Estimates for ideal, clean interfaces

| formula | method | remark | work of separation [J/m²] |
|---|---|---|---|
| film of Ce(111) on scheelite-type HfGeO4(001) | estimated r²SCAN+rVV10 | this method failed a lab check: a work of adhesion's change between two substrates | 2.8 |
| film of ThP(100) on Ta2C(01-11) | estimated r²SCAN+rVV10 | - | 2.3 |
| film of LuIr2(100) on BaMg2P2(0001) | estimated r²SCAN+rVV10 | this method failed a lab check: work of separation | 2.3 |
| P63/mmc Pt2B(0001) on F-43m BN(110) | estimated r²SCAN+rVV10 | this method failed a lab check: work of separation | 1.4 |
| film of NiAl(110) on rock salt-type NbC(001) | estimated r²SCAN+rVV10 | this method has passed no lab check, and failed one on pairs that react | 2.2 |
| film of SrMg2As2(10-11) on KGa3(112) | estimated r²SCAN+rVV10 | - | 0.8 |
| film of Re(0001) on TaSi2(10-11) | estimated r²SCAN+rVV10 | - | 4.2 |
| P63/mmc Nb4AlC3(0001) on Fm-3m Be2C(111) | estimated r²SCAN+rVV10 | this method failed a lab check: work of separation | 4.2 |